Surrogate-model predictions (not first-principles results).

We ran ML-r2SCAN+rVV10 on the (111) face of BaRu2Si4 (Fddd) and found that its surface energy is 1.20 J/m².
We ran ML-r²SCAN on the (20-21) face of MgAg7 (P-6m2) and found that its surface energy is 0.98 J/m².
We ran ML-r²SCAN on the (112) face of Ba2Pd3AgGe4 (P-4m2) and found that its surface energy is 0.75 J/m².
We ran ML-r²SCAN on the (40-1) face of Sc3BeZrN5 (Cm) and found that its surface energy is 1.36 J/m².
When the (210) face of LiCu3TiTe4 (P-43m) is calculated with ML-r2SCAN+rVV10, the surface energy is 0.64 J/m².
We ran ML-r²SCAN on the (10-12) face of Mn3CoAs4 (P-3m1) and found that its surface energy is 0.94 J/m².
We ran ML-r²SCAN on the (111) surface of Cu3MgO4 (P-4m2) and found that its surface energy is 1.12 J/m².
We ran ML-r2SCAN+U+rVV10 on the (001) face of Mo2O5F2 (P1) and found that its surface energy is 0.22 J/m².